Estimates for ideal, clean interfaces

According to surrogate r²SCAN+rVV10, NiBr₂(0001)/AlN(10-10) has a W_sep of 0.36 J m-2.
According to surrogate r²SCAN+rVV10, AgScSe₂(0001)/TeO₂(110) has a W_sep of 0.62 J m-2.
According to surrogate r²SCAN+rVV10, Pt₂Ge(10-10)/GaP(100) (remark: this method failed a lab check: work of separation) has a W_sep of 2.67 J m-2.
At the surrogate r²SCAN+rVV10 level, P42/mnm TaO2(110) on Pm-3m CuAu3(111) shows a W_sep of 1.2 J m-2.
At the surrogate r²SCAN+rVV10 level, P4/mmm TiAlN2(001) [rock salt (100)] on I-43d Y2C3(100) shows a W_sep of 1.9 J m-2.
According to surrogate r²SCAN+rVV10, BaSrTi₂O₆(110) [perovskite (100)]/CaPtO₃(010) has a W_sep of 1.53 J m-2.
At the surrogate r²SCAN+rVV10 level, a Bi(0001)/C49-structured ZrSi₂(001) stack (remark: this method has passed no lab check, and failed one on pairs that react) shows a W_sep of 0.79 J m-2.
According to surrogate r²SCAN+rVV10, Fm-3m ErAs(100) on Fd-3m MgAl2O4(100) (remark: this method failed a lab check: work of separation) has a W_sep of 1.72 J m-2.
According to surrogate r²SCAN+rVV10, Zr₃Al₃C₅(0001)/Nb₃Se₄(11-20) has a W_sep of 1.26 J m-2.
According to surrogate r²SCAN+rVV10, Cu₃Au(111)/Ba₃Nb₂O₈(0001) (remark: this method failed a lab check: work of separation) has a W_sep of 0.45 J m-2.
At the surrogate r²SCAN+rVV10 level, InI(010)/Li₂AgSb(100) shows a W_sep of 0.68 J m-2.
At the surrogate r²SCAN+rVV10 level, ZrC(100)/Ti₃Se₄(10-10) shows a W_sep of 1.52 J m-2.